Rough figures, taken from calculations and perturbed at random

1. monoclinic HfO2 (space group P21/c), Mg on Hf's site next to S on O's site: approximate hybrid DFT (HSE06) (remark: Mg_Hf–S_O(+4) may not be converged) transition level ε(+4/+2) measured down from the CBM 4.27 eV